Output of a DFT surrogate for materials that may not exist (not first-principles results).

[ML-r²SCAN] non-crystalline Al₂O₃-SiO₂-SrO (32.5 mol% Al₂O₃ and 19.9 mol% SrO, balance SiO₂) (remark: a learned potential made the glass): energy of formation (E_form) = -3.1 eV atom⁻¹
[ML-r²SCAN+D3] non-crystalline S₅₅Se₂₁As₁₉Si₅ (remark: a learned potential made the glass): energy of formation (E_form) = -0.1 eV atom⁻¹
[ML-r²SCAN+D3] non-crystalline Ge₄₃Se₂₂Te₂₂As₁₃ (remark: a learned potential made the glass): energy of formation (E_form) = 0.0 eV atom⁻¹
[ML-r²SCAN] non-crystalline Al₂O₃-SiO₂-Y₂O₃ (36.1 mol% SiO₂ and 5.7 mol% Y₂O₃, balance Al₂O₃) (remark: a learned potential made the glass): energy of formation (E_form) = -3.1 eV atom⁻¹
[ML-r²SCAN] amorphous Al49Se37La14 oxide (remark: a learned potential made the glass): energy of formation (E_form) = -2.6 eV atom⁻¹
[ML-r²SCAN] amorphous Ti44Mg32Si24 oxide (remark: a learned potential made the glass): energy of formation (E_form) = -3.0 eV atom⁻¹
[ML-r²SCAN] amorphous Si68I29Sc3 oxide (remark: a learned potential made the glass): energy of formation (E_form) = -2.4 eV atom⁻¹
[ML-r²SCAN] non-crystalline MgO-doped SiO₂ (19 mol% MgO) (remark: a learned potential made the glass): energy of formation (E_form) = -2.9 eV atom⁻¹
[ML-r²SCAN] non-crystalline Si₀.₉₆La₀.₀₄O₁.₄₂N₀.₃₈ (remark: a learned potential made the glass): energy of formation (E_form) = -2.5 eV atom⁻¹
[ML-r²SCAN] amorphous S56Sc23Al21 oxide (remark: a learned potential made the glass): energy of formation (E_form) = -2.7 eV atom⁻¹
[ML-r²SCAN] non-crystalline SiO₂-TiO₂ (37 mol% TiO₂, balance SiO₂) (remark: a learned potential made the glass): energy of formation (E_form) = -2.9 eV atom⁻¹
[ML-r²SCAN+D3] amorphous As32Te59S9 (remark: a learned potential made the glass): energy of formation (E_form) = 0.1 eV atom⁻¹
[ML-r²SCAN] non-crystalline Y₂O₃/TiO₂-doped SiO₂ (9.3 mol% Y₂O₃ and 4.4 mol% TiO₂) (remark: a learned potential made the glass): energy of formation (E_form) = -3.1 eV atom⁻¹
[ML-r²SCAN+D3] non-crystalline Sb₅₁Se₄₉ (remark: a learned potential made the glass): energy of formation (E_form) = -0.1 eV atom⁻¹
[ML-r²SCAN] amorphous Ge0.89Ti0.11OxNy (N/(N+O) = 0.36) (remark: a learned potential made the glass): energy of formation (E_form) = -1.6 eV atom⁻¹
[ML-r²SCAN] non-crystalline Si₀.₇₈La₀.₂₂O₁.₆₅N₀.₁₆ (remark: a learned potential made the glass): energy of formation (E_form) = -2.9 eV atom⁻¹
[ML-r²SCAN+D3] non-crystalline Se₇₁As₂₀Ga₅Ge₄ (remark: a learned potential made the glass): energy of formation (E_form) = -0.1 eV atom⁻¹
[ML-r²SCAN] amorphous Dy61Sb31Mg8 oxide (remark: a learned potential made the glass): energy of formation (E_form) = -2.8 eV atom⁻¹
[ML-r²SCAN+D3] amorphous Y8Ge8Te55Se29 (remark: a learned potential made the glass): energy of formation (E_form) = -0.1 eV atom⁻¹
[ML-r²SCAN+D3] amorphous As24Ge25Si17S27Se7 (remark: a learned potential made the glass): energy of formation (E_form) = -0.1 eV atom⁻¹
[ML-r²SCAN+D3] non-crystalline Se₃₉Ge₃₁Sb₃₀ (remark: a learned potential made the glass): energy of formation (E_form) = -0.1 eV atom⁻¹
[ML-r²SCAN] amorphous Sb96Sc4 oxynitride with 33% N (remark: a learned potential made the glass): energy of formation (E_form) = -1.2 eV atom⁻¹
[ML-r²SCAN] non-crystalline Mg₀.₅₈Si₀.₃₅La₀.₀₇O₁.₁₉N₀.₁₃ (remark: a learned potential made the glass): energy of formation (E_form) = -2.8 eV atom⁻¹
[ML-r²SCAN] non-crystalline Ta₀.₄₅Te₀.₂₉Y₀.₂₆O₁.₅₂N₀.₃₈ (remark: a learned potential made the glass): energy of formation (E_form) = -2.4 eV atom⁻¹
[ML-r²SCAN] amorphous Ti32Si31La24Al13 oxide (remark: a learned potential made the glass): energy of formation (E_form) = -3.2 eV atom⁻¹
[ML-r²SCAN] non-crystalline Al₂O₃-MgO-SiO₂-TiO₂ (27.6 mol% MgO, 22.1 mol% SiO₂ and 12.4 mol% TiO₂, balance Al₂O₃) (remark: a learned potential made the glass): energy of formation (E_form) = -3.1 eV atom⁻¹
[ML-r²SCAN] amorphous As94Sr6 oxide (remark: a learned potential made the glass): energy of formation (E_form) = -1.8 eV atom⁻¹
[ML-r²SCAN] non-crystalline Ta₂O₅-doped GeO₂ (19 mol% Ta₂O₅) (remark: a learned potential made the glass): energy of formation (E_form) = -2.4 eV atom⁻¹
[ML-r²SCAN] non-crystalline Al₀.₅Si₀.₄₄Sr₀.₀₆O₁.₁₇N₀.₃₅ (remark: a learned potential made the glass): energy of formation (E_form) = -2.6 eV atom⁻¹
[ML-r²SCAN] amorphous Al80Ta12Si5Mg3 oxide (remark: a learned potential made the glass): energy of formation (E_form) = -3.1 eV atom⁻¹
[ML-r²SCAN+D3] non-crystalline Se₅₈As₂₅Te₁₂Ta₅ (remark: a learned potential made the glass): energy of formation (E_form) = -0.1 eV atom⁻¹
[ML-r²SCAN] amorphous S79Al21 oxynitride with 35% N (remark: a learned potential made the glass): energy of formation (E_form) = -1.7 eV atom⁻¹